ML-r2SCAN on a learned potential's paths gives Ga migration by the interstitial mechanism in AgTi2Ga4 [I4/mmm] (path: the easiest) a migration energy ΔEm of 0.30 eV.
ML-r2SCAN on a learned potential's paths gives zinc vacancy diffusion in ZnLaGaSe4 [R3m] (ion charge: 2, path: the easiest) a migration energy ΔEm of 0.92 eV.